Estimates, from a fitted model

# ML-estimated refractive index; ML-estimated Hill shear modulus [GPa]; ML-estimated average atomic volume [Å³ per atom]; ML-estimated bulk modulus [GPa]
Sr₅Li₂Te₃O₁₅ = 1.86 52 12.58 111
SrCu3NiF10 = 1.53 28.1 12.60 71
N₂H₈PtF₆ = 1.53 11.8 8.85 24.3
NH4CuCl3 = 1.77 9.3 13.56 20.5
NaNiCl₃ = 1.71 10.9 21.7 23.7
K₆Na₂LiFe₂Cl₁₃ = 1.59 10.9 25.2 23.0
SrAg₂H₄Cl₄O₂ = 1.73 9.3 16.51 29.6
AsCuO₃F = 1.74 21.6 12.93 35.6
GaRb0.2H0.8O2 = 1.74 45.8 10.67 80
Rb2Cd1.94Zn0.06S3O12 = 1.59 20.6 14.69 35.4
Cs₅Ni₂BiBr₁₂ = 1.87 6.8 35.1 14.3
Zn2Ge0.25Si0.75O4 = 1.72 37.8 12.52 129
CaGe₂(GaO₄)₂ = 1.70 29.5 13.98 82
InH₂BaO₂F₃ = 1.62 24.0 12.62 48.3
LaTa0.6Nb0.4O4 = 2.13 61 13.72 130
Rb₂Zn₂S₃O₁₂ = 1.57 20.3 14.54 32.0
HoN0.96C0.04 = 3.02 129 14.29 186
Cs₉Mg₃Al₂F₂₁ = 1.45 18.2 18.51 38.2
SrH₁₂N₂O₂Cl₄ = 1.59 11.5 11.94 23.3
Tb4Ti(SO)4 = 2.58 49.4 17.37 101
Rb2Cd2Se3O12 = 1.65 17.9 16.12 33.8
ZrTe₂F₁₂ = 1.53 13.1 15.43 18.4
LiHSeO₄ = 1.55 15.2 12.30 26.9
TaCO₃ = 2.25 58 12.25 101
PH4CoCl3 [P63/mmc] = 1.81 10.3 15.12 16.4
Tl₄Cu₂Cl₂O₇ = 2.40 21.6 15.83 73
Sr3Ga2Ge3O12 = 1.80 65 12.76 124
(CH4)2SnCl4 [P4/mmm] = 1.64 4.29 15.36 8.8
Ca₀.₄Gd₁.₆CoO₄ = 2.16 70 12.43 155
Al₆SbTe₁₀ = 2.96 13.5 32.1 24.6
BaZr(PO4)2 [P-1] = 1.70 38.8 14.30 58
Sr(AgO)2 = 2.27 26.5 16.56 77